Estimated by a model fitted to DFT

We ran surrogate HSE06 on Ga on Mg's site next to Nb on Mg's site in rock-salt MgO (remark: shallow levels aren't counted) and found that its ε(+1/0) above the valence band maximum is 5.28 eV.

We ran ML-HSE06 on the 1NN complex of the Sb-on-B substitution with an extra O atom between lattice sites in c-BN and found that its neutral complex dissociation energy is 3.18 eV.

We ran ML-predicted HSE06 on a nearest-neighbor pair of a W_Ga substitution and W on the Ga site in zinc-blende GaAs and found that its binding energy with pair and constituents neutral is 0.64 eV.

When Ge replacing a Ga atom next to an extra, interstitial Ga atom in wurtzite GaN is calculated with estimated HSE06 (remark: shallow levels aren't counted), the location of ε(+2/0) above the valence band edge is 2.9 eV.

When a complex of the Cu-on-Ge substitution and a vacancy on the O sublattice at nearest-neighbour separation in quartz-type GeO2 is calculated with surrogate HSE06, the energy lowering upon pairing, Cu_Ge(-1) + v_O(+1) → Cu_Ge–v_O(0) is 3.85 eV.

We ran surrogate HSE06 on the 1NN complex of the Fe interstitial with Ga on the C sublattice in diamond (remark: shallow levels aren't counted) and found that its energy of the 0/-1 transition above the valence band top is 4.77 eV.

We ran estimated HSE06 on the C_Al-Li_Al pair in α-Al2O3 (remark: shallow levels aren't counted) and found that its 0/-1 level relative to the VBM is 1.48 eV.

When the first-neighbour pair formed by the Be-on-Hf substitution and Ca at a site normally held by Hf in monoclinic HfO2 (P21/c) is calculated with ML-HSE06, the pair binding energy (Be_Hf(+1) + Ca_Hf(0) → Be_Hf–Ca_Hf(+1)) is 1.53 eV.

When Sn on Ga's site next to a vacancy of Sb in cubic GaSb is calculated with ML-predicted HSE06 (remark: shallow levels aren't counted), the ε(0/-1) − E_V is 0.57 eV.

When a single H interstitial adjacent to one W atom in place of a host Ga atom in InGaZnO4 (P2/m) (an ordered alloy) is calculated with ML-predicted HSE06 (remark: shallow levels aren't counted), the transition level for +3/+2 relative to the VBM is 2.25 eV.

When a complex of substitutional Ti on the W sublattice and a V_Se vacancy in 2H-WSe2 is calculated with surrogate HSE06, the binding energy for Ti_W(0) + v_Se(0) → Ti_W–v_Se(0) is 0.38 eV.

When the first-neighbour pair formed by one Au atom in place of a host Si atom and In at a site normally held by Si in 4H-SiC is calculated with surrogate HSE06 (remark: shallow levels aren't counted), the E(+1/0) − E_VBM is 0.02 eV.

When a vacancy on the Zr sublattice directly beside Na substituting for Zr in ZrSiO4 (I41/amd) is calculated with surrogate HSE06, the pair binding energy for a Fermi level at the valence band's top is 0.36 eV.

We ran surrogate HSE06 on a F atom occupying an O site next to an extra, interstitial Mn atom in beta-Ga2O3 (C2/m) and found that its binding energy, neutral complex from neutral partners is 0.08 eV.

When the Ge_Zr-W_Zr complex in monoclinic ZrO2 (P21/c) is calculated with ML-estimated HSE06, the binding energy with the Fermi level at the conduction band's bottom is -0.25 eV.

When an O_P substitution beside substitutional F on the P sublattice in zinc-blende InP is calculated with ML-predicted HSE06, the binding energy (positive if they attract) (between neutral defects) is 0.73 eV.

We ran ML-estimated r2SCAN on As_i(0) in silicon and found that its migration barrier is 0.3 eV.

When Te substituting for N adjacent to the B-on-Al substitution in w-AlN is calculated with ML-HSE06, the binding energy in the neutral charge state is 1.7 eV.

We ran ML-predicted HSE06 on an Y_Ca substitution beside Be substituting for Ca in CaF2 (Fm-3m) and found that its binding energy, neutral complex from neutral partners is 0.96 eV.

When the Te_O-V_Zr complex in HfZrO4 (Pc) (an ordered alloy) is calculated with ML-HSE06, the energy gain upon Te_O(+2) + v_Zr(-2) → Te_O–v_Zr(0) is 5.88 eV.

When the Fe_Zn-La_Zn pair in zinc-blende ZnS is calculated with surrogate HSE06, the energy released by the reaction Fe_Zn(-1) + La_Zn(+1) → Fe_Zn–La_Zn(0) is 0.54 eV.

When the Be-on-Si substitution and substitutional Si on the N site on neighbouring sites in β-Si3N4 is calculated with ML-predicted HSE06 (remark: shallow levels aren't counted), the transition level above valence band (-1/-3) is 4.55 eV.

We ran estimated HSE06 on Sc on the Be site paired with a Be vacancy carrying total charge -1 in wurtzite BeO and found that its rate-limiting migration barrier is 2.26 eV.

When one Ge atom in place of a host Cd atom and Hf occupying one Cd site side by side in zinc-blende CdTe is calculated with estimated HSE06, the binding energy (attraction positive) for Ge_Cd(0) + Hf_Cd(0) → Ge_Cd–Hf_Cd(0) is 0.29 eV.

We ran ML-DFT-HSE06 on a vacancy of Y next to interstitial vanadium (V, which isn't a vacancy) in cubic Y2O3 (Ia-3) and found that its pair binding energy (positive = bound) for n-type limit, E_F = E_c is 0.94 eV.

We ran ML-r2SCAN on the Te interstitial with charge 0 in MoS2 (bulk 2H) and found that its energy barrier for diffusion (excluding formation) is 1.06 eV.

When Si on O moving with a neighbouring V_O with charge 0 in tetragonal SrTiO3 is calculated with surrogate HSE06, the rate-limiting migration barrier is 1.67 eV.

When one Sr atom in place of a host B atom and the Cl_i defect side by side in cubic BAs (F-43m) is calculated with surrogate HSE06, the neutral binding energy is 1.43 eV.

When a complex of a Co atom at an interstitial site and a Cr_i interstitial in bixbyite In2O3 (Ia-3) is calculated with estimated HSE06, the charge-neutral pair binding energy is 0.43 eV.

We ran ML-HSE06 on Sc substituting for Zn next to a single O vacancy in wurtzite ZnO and found that its binding energy (positive if they attract) (Sc_Zn(+1) + v_O(0) → Sc_Zn–v_O(+1)) is -0.37 eV.

When gallium in place of one lanthanum atom paired with iodine on the oxygen site in hexagonal La2O3 is calculated with ML-HSE06, the neutral-state association energy is 1.49 eV.

We ran surrogate HSE06 on the nearest-neighbour configuration of one Ni atom in an interstitial position and the Mn-on-Al substitution in rhombohedral LaAlO3 (R-3c) (remark: shallow levels aren't counted) and found that its ε(+2/+1) referenced to the valence band edge is 2.17 eV.